Estimated by a model fitted to DFT

Calculations on hexagonal WSe2(0001)/cubic Rb2PtCl6(111) with ML-predicted r2SCAN+rVV10 yield a work of separation W_sep of 0.3 J/m^2.
With ML-predicted r2SCAN+rVV10, we obtain for monoclinic NdSe2(100)/cubic Li2O(111) a work of separation W_sep of 0.4 J/m^2.
With ML-predicted r2SCAN+rVV10, we obtain for hexagonal SrAs(10-10)/tetragonal PbClF(001) a work of separation W_sep of 0.8 J/m^2.
Calculations on cubic ScNi2(100)/rhombohedral LiPb(11-20) with ML-predicted r2SCAN+rVV10 yield a work of separation W_sep of 1.9 J/m^2.
With ML-predicted r2SCAN+rVV10, we obtain for monoclinic Pd7Se2(001)/cubic LaN(100) (remark: this method failed a lab check: work of separation) a work of separation W_sep of 2.2 J/m^2.
With ML-predicted r2SCAN+rVV10, we obtain for hexagonal Tl(10-11)/cubic HfO2(111) (remark: this method failed a lab check: work of separation) a work of separation W_sep of 0.5 J/m^2.
Calculations on cubic Ti3InN(100)/orthorhombic GaO2H(100) with ML-predicted r2SCAN+rVV10 (remark: this method failed a lab check: work of separation) yield a work of separation W_sep of 1.5 J/m^2.
Calculations on hexagonal YGa2(11-20)/trigonal Sb2Te(0001) with ML-predicted r2SCAN+rVV10 yield a work of separation W_sep of 1.1 J/m^2.
Calculations on tetragonal CuAu(101)/hexagonal Ti2AlN(10-10) with ML-predicted r2SCAN+rVV10 yield a work of separation W_sep of 2.5 J/m^2.
With ML-predicted r2SCAN+rVV10, we obtain for hexagonal Ta2GaC(0001)/cubic NdTe(100) a work of separation W_sep of 2.2 J/m^2.
With ML-predicted r2SCAN+rVV10, we obtain for orthorhombic ZrSi(111)/hexagonal Mg(10-10) a work of separation W_sep of 1.7 J/m^2.
Calculations on cubic Cu(110)/cubic CaTe(100) with ML-predicted r2SCAN+rVV10 (remark: this method failed a lab check: work of separation) yield a work of separation W_sep of 1.1 J/m^2.